Surrogate-model predictions

{"compound": "HfZrO4", "space_group": "Pc", "system": "Ga on O's site next to Si on Hf's site, an ordered alloy", "method": "ML-estimated HSE06", "remark": "shallow levels aren't counted", "(3−/2−) charge transition level above the VBM [eV]": 4.81}
{"compound": "wurtzite ZnO", "space_group": "P63mc", "system": "interstitial F next to interstitial H", "method": "ML-estimated HSE06", "binding energy for Fᵢ′ + Hᵢ• -> (Fᵢ-Hᵢ)× (positive if bound) [eV]": 1.09}
{"compound": "h-BN", "space_group": "P6₃/mmc, #194", "system": "defect pair of Ta at the B position and Cl at the N position (Ta_B–Cl_N)", "method": "ML-HSE06", "binding energy for Cl_N• + Ta_B× -> (Cl_N-Ta_B)• (positive if bound) [eV]": 2.7}
{"compound": "zinc-blende SiC", "system": "C on Si's site next to Mn on C's site", "method": "ML-estimated HSE06", "binding energy for C_Si× + Mn_C• -> (C_Si-Mn_C)• (positive if bound) [eV]": 2.23}
{"compound": "wurtzite AlN", "space_group": "P6₃mc, #186", "system": "defect pair of Sn at the Al position and C at the N position (Sn_Al–C_N)", "method": "ML-HSE06", "binding energy for C_N′ + Sn_Al′ -> (C_N-Sn_Al)′′ (positive if bound) [eV]": -0.07}
{"compound": "cubic diamond (C)", "system": "defect pair of N in an interstitial position and a substitutional Ge atom (Nᵢ–Ge_C)", "method": "ML-predicted HSE06", "binding energy for Ge_C× + Nᵢ× -> (Ge_C-Nᵢ)× (positive if bound) [eV]": 0.1}
{"compound": "rhombohedral LaAlO₃", "space_group": "R3̄c, #167", "system": "defect pair of H in an interstitial position and I at the O position (Hᵢ–I_O)", "method": "ML-estimated HSE06", "binding energy for EF = Ev + Eg/2 (positive if bound) [eV]": 0.18}
{"compound": "GaN", "space_group": "P63mc", "system": "Fe migration by the vacancy mechanism, wurtzite, on Ga's site, paired with a vacancy of Ga, charge -4", "method": "ML-r2SCAN", "migration barrier [eV]": 1.97}
{"compound": "rutile SnO₂", "system": "defect pair of an O vacancy and Ti at the Sn position (V_O–Ti_Sn)", "method": "surrogate HSE06", "remark": "shallow levels aren't counted", "(+/2+) charge transition level above the VBM [eV]": 2.65}
{"compound": "Si2N2O", "space_group": "Cmc21", "system": "Cd on Si's site next to Se on N's site", "method": "estimated HSE06", "binding energy for n-type limit, EF = Ec (positive if bound) [eV]": -0.49}
{"compound": "monoclinic Ga₂O₃", "system": "defect pair of Lu at the Ga position and Be at the Ga position (Lu_Ga–Be_Ga)", "method": "estimated HSE06", "remark": "shallow levels aren't counted", "(−/0) charge transition level above the VBM [eV]": 1.23}
{"compound": "α-Al2O3", "space_group": "R-3c", "system": "Fe on Al's site next to N on O's site", "method": "ML-estimated HSE06", "binding energy for neutral defects (positive if bound) [eV]": 0.58}
{"compound": "zinc-blende ZnSe", "system": "defect pair of H in an interstitial position and Be at the Zn position (Hᵢ–Be_Zn)", "method": "estimated HSE06", "binding energy for Be_Zn× + Hᵢ• -> (Be_Zn-Hᵢ)• (positive if bound) [eV]": 0.39}
{"compound": "Si₃N₄", "space_group": "P6₃/m, #176", "system": "migration of the Pt interstitial, β-phase, +2 charge state", "method": "surrogate r2SCAN", "migration barrier [eV]": 0.64}
{"compound": "cubic Sc₂O₃", "system": "defect pair of H in an interstitial position and Co in an interstitial position (Hᵢ–Coᵢ)", "method": "ML-estimated HSE06", "remark": "shallow levels aren't counted", "(0/2+) charge transition level above the VBM [eV]": 3.46}
{"compound": "ZnTe", "space_group": "F-43m", "system": "O migration by the vacancy mechanism, zinc-blende, on Te's site, paired with a vacancy of Te, charge +1", "method": "estimated r2SCAN", "migration barrier [eV]": 1.86}
{"compound": "3C-GaP", "system": "defect pair of Se at the P position and Li at the Ga position (Se_P–Li_Ga)", "method": "ML-predicted HSE06", "remark": "shallow levels aren't counted", "(−/0) charge transition level above the VBM [eV]": 0.22}
{"compound": "monoclinic ZrO₂", "system": "defect pair of N in an interstitial position and Sb at the Zr position (Nᵢ–Sb_Zr)", "method": "ML-HSE06", "remark": "shallow levels aren't counted", "(2+/3+) charge transition level above the VBM [eV]": 1.78}
{"compound": "2H-WSe₂", "system": "defect pair of Ti at the W position and F at the Se position (Ti_W–F_Se)", "method": "ML-HSE06", "binding energy for neutral defects (positive if bound) [eV]": 1.92}
{"compound": "cubic BAs", "space_group": "F4̄3m, #216", "system": "defect pair of Mg at the B position and Cl at the As position (Mg_B–Cl_As)", "method": "surrogate HSE06", "remark": "shallow levels aren't counted", "(0/+) charge transition level above the VBM [eV]": 1.19}
{"compound": "MgO", "space_group": "Fm-3m", "system": "Mg on O's site next to Ti on Mg's site", "method": "ML-HSE06", "binding energy for Mg_O•• + Ti_Mg• -> (Mg_O-Ti_Mg)••• (positive if bound) [eV]": 0.03}
{"compound": "baddeleyite-type HfO₂", "system": "defect pair of F in an interstitial position and Cd at the Hf position (Fᵢ–Cd_Hf)", "method": "estimated HSE06", "binding energy for Cd_Hf′′ + Fᵢ′ -> (Cd_Hf-Fᵢ)′′′ (positive if bound) [eV]": -0.08}
{"compound": "zinc-blende InP", "system": "defect pair of F in an interstitial position and Ga at the P position (Fᵢ–Ga_P)", "method": "estimated HSE06", "remark": "shallow levels aren't counted", "(−/0) charge transition level below the CBM [eV]": 0.51}
{"compound": "bixbyite In₂O₃", "space_group": "Ia3̄, #206", "system": "defect pair of Ti at the In position and Mn at the In position (Ti_In–Mn_In)", "method": "ML-predicted HSE06", "binding energy for neutral defects (positive if bound) [eV]": 0.11}
{"compound": "A-La₂O₃", "system": "defect pair of Co in an interstitial position and Hf at the La position (Coᵢ–Hf_La)", "method": "surrogate HSE06", "remark": "shallow levels aren't counted", "(−/0) charge transition level above the VBM [eV]": 4.93}
{"compound": "hafnon (HfSiO₄)", "system": "defect pair of Lu at the Si position and Al at the Hf position (Lu_Si–Al_Hf)", "method": "estimated HSE06", "binding energy for Al_Hf′ + Lu_Si′ -> (Al_Hf-Lu_Si)′′ (positive if bound) [eV]": 0.17}
{"compound": "ZrSiO₄", "space_group": "I4₁/amd, #141", "system": "migration of the Ga interstitial, zircon-type, +1 charge state", "method": "ML-predicted r2SCAN", "migration barrier [eV]": 0.22}
{"compound": "α-quartz SiO₂", "system": "defect pair of Li in an interstitial position and As at the Si position (Liᵢ–As_Si)", "method": "estimated HSE06", "binding energy for As_Si′ + Liᵢ′ -> (As_Si-Liᵢ)′′ (positive if bound) [eV]": 0.74}
{"compound": "TiO₂", "space_group": "I4₁/amd, #141", "system": "migration of the W interstitial, anatase, +3 charge state", "method": "ML-estimated HSE06", "migration barrier [eV]": 1.91}
{"compound": "diamond cubic Si", "space_group": "Fd3̄m, #227", "system": "defect pair of a substitutional Pd atom and a substitutional Pd atom (Pd_Si–Pd_Si)", "method": "estimated HSE06", "binding energy for Pd_Si′ + Pd_Si′ -> (Pd_Si-Pd_Si)′′ (positive if bound) [eV]": 1.04}
{"compound": "2H-MoS2", "space_group": "P63/mmc", "system": "Ca on Mo's site next to N on S's site", "method": "ML-predicted HSE06", "binding energy for Ca_Mo′ + N_S× -> (Ca_Mo-N_S)′ (positive if bound) [eV]": 0.86}
{"compound": "GaAs", "space_group": "F-43m", "system": "Cl migration by the vacancy mechanism, zinc-blende, on As's site, paired with a vacancy of As, charge +3", "method": "ML-predicted HSE06", "migration barrier [eV]": 2.36}